Task: estimate the ML-HSE06 + spin-orbit coupling result for the InxAl1−xAs (x = 0.1875)/Al0.125Ga0.875As0.1875Sb0.8125 heterojunction, strained to GaAs (001) (remark: this method failed a lab check).
Answer: band offset VBM(In0.1875Al0.8125As) − VBM(Al0.125Ga0.875As0.1875Sb0.8125) -1.32 eV

Task: estimate the ML-HSE06 + spin-orbit coupling result for the AlxGa1−xAs (x = 0.875)/AlxGa1−xAs (x = 0.5) heterojunction, strained to GaAs (110) (remark: this method failed a lab check).
Answer: band offset VBM(Al0.875Ga0.125As) − VBM(Al0.5Ga0.5As) -0.21 eV

Task: estimate the ML-HSE06 + spin-orbit coupling result for the InxAl1−xP (x = 0.9375)/In0.5625Al0.3125Ga0.125P heterojunction, strained to InP (001) (remark: this method failed a lab check).
Answer: band offset VBM(In0.9375Al0.0625P) − VBM(In0.5625Al0.3125Ga0.125P) -0.02 eV

Q: What does ML-HSE06 + spin-orbit coupling give for the Zn0.5Cd0.375Mg0.125S/Si0.28125Ge0.59375Sn0.125 heterojunction, strained to GaAs (001) (remark: this method failed a lab check)?
A: The band offset VBM(Zn0.5Cd0.375Mg0.125S) − VBM(Si0.28125Ge0.59375Sn0.125) is -2.11 eV.

Q: What does ML-HSE06 + spin-orbit coupling give for Si0.9375Ge0.0625/Si0.34375Ge0.65625 on Si(001) (remark: this method failed a lab check)?
A: The band offset VBM(Si0.9375Ge0.0625) − VBM(Si0.34375Ge0.65625) is -0.63 eV.

Task: estimate the ML-HSE06 + spin-orbit coupling result for GaAs/Al0.5Ga0.5P on Si(001) (remark: this method failed a lab check).
Answer: band offset VBM(GaAs) − VBM(Al0.5Ga0.5P) 0.95 eV

Q: What does ML-HSE06 + spin-orbit coupling give for CdTe/Hg0.4375Cd0.5625Te on CdTe(110) (remark: this method failed a lab check)?
A: The band offset VBM(CdTe) − VBM(Hg0.4375Cd0.5625Te) is -0.23 eV.

Q: What does ML-HSE06 + spin-orbit coupling give for In0.4375Al0.5625As/In0.4375Al0.5625As0.9375Sb0.0625 on GaAs(001) (remark: this method failed a lab check)?
A: The band offset VBM(In0.4375Al0.5625As) − VBM(In0.4375Al0.5625As0.9375Sb0.0625) is -0.15 eV.

Task: estimate the ML-HSE06 + spin-orbit coupling result for the In0.375Ga0.625As0.125Sb0.875/AlxGa1−xSb (x = 0.1875) heterojunction, strained to GaSb (110) (remark: this method failed a lab check).
Answer: band offset VBM(In0.375Ga0.625As0.125Sb0.875) − VBM(Al0.1875Ga0.8125Sb) 0.14 eV

Task: estimate the ML-HSE06 + spin-orbit coupling result for InAs/In0.1875Ga0.8125As on InP(001) (remark: this method failed a lab check).
Answer: band offset VBM(InAs) − VBM(In0.1875Ga0.8125As) 0.04 eV

Task: estimate the ML-HSE06 + spin-orbit coupling result for the ZnxCd1−xS (x = 0.5)/InxAl1−xP (x = 0.0625) heterojunction, strained to GaAs (001) (remark: this method failed a lab check).
Answer: band offset VBM(Zn0.5Cd0.5S) − VBM(In0.0625Al0.9375P) -0.72 eV

Q: What does ML-HSE06 + spin-orbit coupling give for the InxGa1−xAs (x = 0.5625)/Al0.1875Ga0.8125As0.5625Sb0.4375 heterojunction, strained to GaSb (001) (remark: this method failed a lab check)?
A: The band offset VBM(In0.5625Ga0.4375As) − VBM(Al0.1875Ga0.8125As0.5625Sb0.4375) is -0.22 eV.

Q: What does ML-HSE06 + spin-orbit coupling give for ZnTe/In0.5Al0.5As on ZnTe(001) (remark: this method failed a lab check)?
A: The band offset VBM(ZnTe) − VBM(In0.5Al0.5As) is 0.07 eV.

Task: estimate the ML-HSE06 + spin-orbit coupling result for the InxGa1−xAs (x = 0.1875)/Ge heterojunction, strained to Ge (001) (remark: this method failed a lab check).
Answer: band offset VBM(In0.1875Ga0.8125As) − VBM(Ge) -0.47 eV

Q: What does ML-HSE06 + spin-orbit coupling give for the InxGa1−xSb (x = 0.3125)/In0.25Al0.4375Ga0.3125As0.0625Sb0.9375 heterojunction, strained to AlP0.1875Sb0.8125 (110) (remark: this method failed a lab check)?
A: The band offset VBM(In0.3125Ga0.6875Sb) − VBM(In0.25Al0.4375Ga0.3125As0.0625Sb0.9375) is 0.26 eV.

Q: What does ML-HSE06 + spin-orbit coupling give for the In0.125Al0.0625Ga0.8125As/AlAs1−xPx (x = 0.25) heterojunction, strained to AlAs0.1875Sb0.8125 (001) (remark: this method failed a lab check)?
A: The band offset VBM(In0.125Al0.0625Ga0.8125As) − VBM(AlAs0.75P0.25) is 0.49 eV.